Compound & Symmetry & Theory & Volume [Å³ per atom] \\
\hline
Gd2Mn2Re3 & No. 166 & ML-r²SCAN & 18 \\
Y4Pd12P & No. 107 & ML-r²SCAN & 17 \\
LiBiMg7Sn3O16 & No. 1 & ML-r²SCAN & 11 \\
BaCa2Au & No. 63 & ML-r²SCAN & 38 \\
Zn2GaSbO6 & No. 146 & ML-r²SCAN & 10 \\
BaFe & No. 194 & ML-r²SCAN+rVV10 & 35 \\
LaRh2O2N & No. 164 & ML-r²SCAN & 13 \\
TiGa2Fe3O8 & No. 166 & ML-r²SCAN+U & 11 \\